V2Ta(PO4)3 (C2/c) / ML-r2SCAN+U shifted to the HSE06 gap / long-wavelength refractive index 1.86
monoclinic CsUVTe₆ (P2₁/c) / ML-r2SCAN shifted to the HSE06 gap / long-wavelength refractive index 3.39
tetragonal Ag₄NiF₆ (P4/mnc) / ML-r2SCAN shifted to the HSE06 gap / long-wavelength refractive index 1.78
Zr2As4S7O7 (Cm) / ML-r2SCAN shifted to the HSE06 gap / long-wavelength refractive index 2.09
triclinic BiS₄F (P1̄) / ML-r2SCAN+rVV10 shifted to the HSE06 gap / long-wavelength refractive index 2.63
monoclinic Th₁₂Sb₈Se₃S₆Cl₄ (C2) / ML-r2SCAN+U shifted to the HSE06 gap / long-wavelength refractive index 3.67
monoclinic HfWO₄ (C2/m) / ML-r2SCAN+U shifted to the HSE06 gap / long-wavelength refractive index 2.35
orthorhombic CaLaGa₃O₇ (Cmm2) / ML-r2SCAN shifted to the HSE06 gap / long-wavelength refractive index 1.81
monoclinic Na₃LiPu₂O₆ (C2/m) / ML-r2SCAN shifted to the HSE06 gap / long-wavelength refractive index 1.93
orthorhombic CsKAu₂Se₂ (Amm2) / ML-r2SCAN+rVV10 shifted to the HSE06 gap / long-wavelength refractive index 2.23
monoclinic K₂CaPbF₆ (P2₁/c) / ML-r2SCAN shifted to the HSE06 gap / long-wavelength refractive index 1.523
monoclinic PbV(TaO₄)₂ (P2₁/m) / ML-r2SCAN+U shifted to the HSE06 gap / long-wavelength refractive index 2.22
monoclinic CsCuScCl₆ (C2) / ML-r2SCAN+rVV10 shifted to the HSE06 gap / long-wavelength refractive index 1.70
monoclinic Zn₄FeAlO₇ (P2/m) / ML-r2SCAN+U shifted to the HSE06 gap / long-wavelength refractive index 1.96
Ge11H15AsO (P-1) / ML-r2SCAN+rVV10 shifted to the HSE06 gap / long-wavelength refractive index 2.37
tetragonal sodium hexafluorostannate(IV) (Na₂SnF₆) (P4₂/mnm) / ML-r2SCAN shifted to the HSE06 gap / long-wavelength refractive index 1.380
triclinic Rb₇Y₂TaGa₂Te₉Se₃ (P1̄) / ML-r2SCAN shifted to the HSE06 gap+SOC / long-wavelength refractive index 2.37
tetragonal Ag₅SbTe₂S₂ (I4/m) / ML-r2SCAN shifted to the HSE06 gap+SOC / long-wavelength refractive index 4.04
Sr2SeO5 (I4mm) / ML-r2SCAN shifted to the HSE06 gap / long-wavelength refractive index 1.74
monoclinic Fr₂TcI₄Cl₂ (C2/m) / ML-r2SCAN+rVV10 shifted to the HSE06 gap / long-wavelength refractive index 2.18
triclinic CaAuBr₅ (P1̄) / ML-r2SCAN shifted to the HSE06 gap / long-wavelength refractive index 2.19
triclinic CrTe₈Se₇O₃₂ (P1) / ML-r2SCAN shifted to the HSE06 gap / long-wavelength refractive index 2.03
orthorhombic ZnSi₃Se₇ (Fmm2) / ML-r2SCAN+U shifted to the HSE06 gap / long-wavelength refractive index 2.38
monoclinic KAgPuO₃ (P2₁/m) / ML-r2SCAN shifted to the HSE06 gap / long-wavelength refractive index 2.05